Calculated results with some random noise added

{"compound": "m-HfO2", "system": "Zr–Si defect pair (Zr_Hf–Si_Hf)", "method": "approximate HSE06 hybrid DFT", "complex binding energy (Si_Hf^+ + Zr_Hf^0 → (Si_Hf–Zr_Hf)^+, energy cost of separating the pair) [eV]": 0.05}
{"compound": "SiC", "space_group": "F-43m, cubic", "system": "interstitial vanadium diffusion, 3C, net charge 0, unpaired electrons: 5", "method": "approximate r2SCAN meta-GGA", "remark": "In r2SCAN, at the highest saddle, a mostly filled level lies 0.13 eV above the host's conduction edge, so with that method's gap the defect may not hold this charge there; If the spin changes on the way, to 3 unpaired electrons, the barrier in r2SCAN could be as low as 2.88 eV; If the spin changes on the way, to 3 unpaired electrons, the barrier in HSE06 could be as low as 2.90 eV; If the spin changes on the way, to 1 unpaired electrons, the barrier in r2SCAN in the smaller cell could be as low as 3.09 eV", "3D migration barrier [eV]": 3.56}
{"compound": "monoclinic ZrO2", "space_group": "P21/c", "system": "C on O's site next to Mg on Zr's site", "method": "approximate HSE06 hybrid DFT", "transition level (2-/4-) below Ec [eV]": 1.28}
{"compound": "hexagonal BN", "system": "vacancy on the B sublattice (V_B)", "method": "approximate HSE06 hybrid DFT", "remark": "v_B(-3) may not be converged; v_B can rearrange into a lower defect", "triple acceptor level (2-/3-) above Ev [eV]": 4.87}
{"compound": "α-quartz SiO2", "system": "O–Sn defect pair (O_i–Sn_Si)", "method": "approximate HSE06 hybrid DFT", "donor ionization energy (+/0) [eV]": 6.09}
{"compound": "AlN", "system": "vacancy–Hf defect pair (V_N–Hf_Al)", "method": "approximate HSE06 hybrid DFT", "complex binding energy (Hf_Al^+ + V_N^- → (Hf_Al–V_N)^0, energy cost of separating the pair) [eV]": 2.5}
{"compound": "GaAs", "system": "N–B defect pair (N_As–B_Ga)", "method": "approximate HSE06 hybrid DFT", "complex binding energy (B_Ga^0 + N_As^0 → (B_Ga–N_As)^0, energy cost of separating the pair) [eV]": -0.68}
{"compound": "corundum (Al2O3)", "system": "H–La defect pair (H_i–La_Al)", "method": "approximate HSE06 hybrid DFT", "complex binding energy (La_Al^0 + H_i^+ → (La_Al–H_i)^+, energy cost of separating the pair) [eV]": 0.72}
{"compound": "GaN", "system": "Sc–Al defect pair (Sc_Ga–Al_Ga)", "method": "approximate HSE06 hybrid DFT", "complex binding energy (neutral pair from neutral constituents, energy cost of separating the pair) [eV]": 0.08}
{"compound": "β-Si3N4", "space_group": "P63/m, hexagonal", "system": "vacancy–C defect pair (V_N–C_N)", "method": "approximate HSE06 hybrid DFT", "complex binding energy (C_N^+ + V_N^+ → (C_N–V_N)^2+, energy cost of separating the pair) [eV]": 0.11}
{"compound": "bixbyite In2O3", "space_group": "Ia-3", "system": "Mg on In's site next to Si on In's site", "method": "approximate HSE06 hybrid DFT", "complex binding energy (Mg_In^- + Si_In^+ → (Mg_In–Si_In)^0, energy cost of separating the pair) [eV]": 0.67}
{"compound": "fluorite CaF2", "system": "vacancy on the F sublattice (V_F)", "method": "approximate HSE06 hybrid DFT", "donor level (+/0) above Ev [eV]": 7.47}
{"compound": "rutile SnO2", "space_group": "P42/mnm, tetragonal", "system": "Zn–F defect pair (Zn_Sn–F_O)", "method": "approximate HSE06 hybrid DFT", "complex binding energy (F_O^+ + Zn_Sn^- → (F_O–Zn_Sn)^0, energy cost of separating the pair) [eV]": 1.23}
{"compound": "rutile GeO2", "space_group": "P42/mnm", "system": "vacancy of O next to interstitial H", "method": "approximate HSE06 hybrid DFT", "remark": "the atom fills the vacancy", "complex binding energy (V_O^0 + H_i^+ → (V_O–H_i)^+, energy cost of separating the pair) [eV]": 1.95}
{"compound": "InGaZnO4", "space_group": "P2/m", "system": "Al on Ga's site next to Mg on Zn's site, an ordered alloy", "method": "approximate HSE06 hybrid DFT", "complex binding energy (Al_Ga^0 + Mg_Zn^0 → (Al_Ga–Mg_Zn)^0, energy cost of separating the pair) [eV]": -0.2}
{"compound": "CdTe", "system": "diffusion of Cd-site Mg via Cd vacancies, doubly negative", "method": "approximate HSE06 hybrid DFT", "3D migration barrier [eV]": 1.15}
{"compound": "ZnTe", "space_group": "F-43m", "system": "Al on Zn's site next to a vacancy of Zn", "method": "approximate HSE06 hybrid DFT", "complex binding energy (Al_Zn^+ + V_Zn^- → (Al_Zn–V_Zn)^0, energy cost of separating the pair) [eV]": 0.57}
{"compound": "C", "space_group": "Fd-3m, cubic", "system": "interstitial Au diffusion, diamond-cubic, singly positive", "method": "approximate HSE06 hybrid DFT", "3D migration barrier [eV]": 4.46}
{"compound": "β-Ga2O3", "system": "Sn–Mg defect pair (Sn_Ga–Mg_Ga)", "method": "approximate HSE06 hybrid DFT", "donor level (+/0) above Ev [eV]": 0.75}
{"compound": "tetragonal SrTiO3", "space_group": "I4/mcm, tetragonal", "system": "La–F defect pair (La_Sr–F_O)", "method": "approximate HSE06 hybrid DFT", "remark": "sensitive to the host's soft mode; the perfect host can distort, which the reference lacks", "complex binding energy (F_O^+ + La_Sr^+ → (F_O–La_Sr)^2+, energy cost of separating the pair) [eV]": -0.28}
{"compound": "CuAu-I ordered InGaAs2", "system": "H–C defect pair (H_i–C_As), an ordered alloy", "method": "approximate HSE06 hybrid DFT", "complex binding energy (neutral pair from neutral constituents, energy cost of separating the pair) [eV]": 2.22}
{"compound": "hexagonal La2O3", "system": "N–Ge defect pair (N_O–Ge_La)", "method": "approximate HSE06 hybrid DFT", "triple donor level (3+/2+) below Ec [eV]": 3.86}
{"compound": "CoSi2", "space_group": "Fm-3m, cubic", "system": "diffusion of Si-site Ge via Si vacancies, fluorite-type", "method": "approximate r2SCAN meta-GGA", "3D migration barrier [eV]": 1.96}
{"compound": "2H-WSe2", "system": "P–P defect pair (P_Se–P_Se)", "method": "approximate HSE06 hybrid DFT", "remark": "P_Se–P_Se(0) has its parts in two layers", "complex binding energy (neutral pair from neutral constituents, energy cost of separating the pair) [eV]": 0.25}
{"compound": "Sc2O3", "space_group": "Ia-3, cubic", "system": "interstitial Ta diffusion, bixbyite, doubly positive, unpaired electrons: 3", "method": "approximate r2SCAN meta-GGA", "remark": "If the spin changes on the way, to 1 unpaired electrons, the barrier in r2SCAN could be as low as 2.02 eV; If the spin changes on the way, to 1 unpaired electrons, the barrier in HSE06 could be as low as 2.12 eV", "3D migration barrier [eV]": 2.23}
{"compound": "Si", "system": "diffusion of Si-site Bi via Si vacancies, singly negative, unpaired electrons: 2", "method": "approximate r2SCAN meta-GGA", "remark": "If the spin changes on the way, to 0 unpaired electrons, the barrier in r2SCAN could be as low as 1.65 eV; If the spin changes on the way, to 0 unpaired electrons, the barrier in HSE06 could be as low as 1.52 eV", "3D migration barrier [eV]": 2.09}
{"compound": "MgO", "space_group": "Fm-3m", "system": "Sn migration by the interstitial mechanism, rock-salt, charge +4", "method": "approximate r2SCAN meta-GGA", "3D migration barrier [eV]": 3.53}
{"compound": "InP", "system": "H–Zn defect pair (H_i–Zn_In)", "method": "approximate HSE06 hybrid DFT", "complex binding energy (n-type limit, EF = Ec, energy cost of separating the pair) [eV]": 0.84}
{"compound": "HfZrO4", "space_group": "Pc, monoclinic", "system": "Y–C defect pair (Y_Hf–C_O), an ordered alloy", "method": "approximate HSE06 hybrid DFT", "triple acceptor level (2-/3-) above Ev [eV]": 3.82}